Please note that all values here are machine-learned estimates of the indicated method's results, not actual calculations or measurements. Some random noise has been added.

The pair stabilization energy (energy saved by combining two neutral defects into a neutral complex) that ML-predicted HSE06 assigns to S on the C sublattice paired with As occupying one Si site at nearest-neighbour distance in 4H-SiC is about 1.14 eV.
Within ML-predicted HSE06, the complex binding energy (sum of the two neutral formation energies minus that of the neutral pair) for the first-neighbour pair formed by one Br atom in place of a host As atom and a single H atom replacing As in AlAs (F-43m) comes to 2.0 eV.
This section concerns a single N interstitial in the first coordination shell of a single Zr atom replacing C in diamond (remark: all defects neutral), whose binding energy in ML-predicted HSE06 is 2.6 eV.
For the neutral-pair binding energy (positive when the pair is more stable than its separate neutral parts) for the nearest-neighbour configuration of Cr occupying one In site and the Cl_i defect in zinc-blende InP, the ML-predicted HSE06 value is 0.7 eV.
What does ML-predicted HSE06 give for the binding energy (cost of moving the two defects far apart, all species neutral) of Li at a site normally held by Si next to the N vacancy in Si3N4 (P63/m)? 5.50 eV.
The ML-predicted HSE06 data give the neutral binding energy (referenced to the two isolated neutral defects, positive if pairing is favoured) for one As atom in place of a host O atom and one Sb atom in place of a host Sn atom side by side in SnO as 1.0 eV.
The ML-predicted HSE06 result for the binding energy (cost of moving the two defects far apart, all species neutral) of a pair of adjacent defects in monolayer MoSe2 comprising H occupying one Se site and Fe on the Mo sublattice is 1.37 eV.
With exchange and correlation described by ML-predicted HSE06, the binding energy (drop in energy from two distant neutral defects to one neutral pair) for a substitutional Zn atom directly beside the Ti_i defect in diamond is 6.8 eV.
